Surrogate-model predictions for real and hypothetical materials (not simulated directly):

- IrSbP [P42/mbc, No. 135], temperature: 300: ML-DFT (r2SCAN) average lattice thermal conductivity κL at 300 K without isotope scattering (Boltzmann transport equation, r2SCAN) 31.3 W m⁻¹ K⁻¹
- CuTiSe2 [R3m, No. 160], (01-12) slab: ML-DFT (r2SCAN) workfunction 4.78 eV